{"compound": "Co10Zn5Si4Ge6", "space_group": "P1", "method": "ML-r2SCAN", "maximum ρλ over the transport axes [×10⁻¹⁶ Ω m²]": 74}
{"compound": "Ir2Ni3Nb", "space_group": "Cmmm", "method": "ML-r2SCAN", "maximum ρλ over the transport axes [×10⁻¹⁶ Ω m²]": 14.4}
{"compound": "Ce3Ba8As", "space_group": "R-3m", "method": "ML-r2SCAN+rVV10", "maximum ρλ over the transport axes [×10⁻¹⁶ Ω m²]": 120}
{"compound": "Ga5SnNb3", "space_group": "P-62m", "method": "ML-r2SCAN", "maximum ρλ over the transport axes [×10⁻¹⁶ Ω m²]": 27.2}
{"compound": "AgY", "space_group": "Cmcm", "method": "ML-r2SCAN", "maximum ρλ over the transport axes [×10⁻¹⁶ Ω m²]": 20.1}
{"compound": "Ir2Mo3Co3Zn8Sr6", "space_group": "P3121", "method": "ML-r2SCAN", "maximum ρλ over the transport axes [×10⁻¹⁶ Ω m²]": 77}
{"compound": "Sc2TiPt9", "space_group": "P4/mmm", "method": "ML-r2SCAN", "maximum ρλ over the transport axes [×10⁻¹⁶ Ω m²]": 16.5}
{"compound": "Ni4Ir5Ca2", "space_group": "Fmmm", "method": "ML-r2SCAN", "maximum ρλ over the transport axes [×10⁻¹⁶ Ω m²]": 18.7}
{"compound": "GaSrGe", "space_group": "P3m1", "method": "ML-r2SCAN", "maximum ρλ over the transport axes [×10⁻¹⁶ Ω m²]": 26.2}
{"compound": "Zr6Ge2Zn", "space_group": "P-62m", "method": "ML-r2SCAN", "maximum ρλ over the transport axes [×10⁻¹⁶ Ω m²]": 27.9}
{"compound": "Al9Ca2La", "space_group": "I41/amd", "method": "ML-r2SCAN", "maximum ρλ over the transport axes [×10⁻¹⁶ Ω m²]": 25.8}
{"compound": "Ni4Mn3As4", "space_group": "C2", "method": "ML-r2SCAN", "maximum ρλ over the transport axes [×10⁻¹⁶ Ω m²]": 39.2}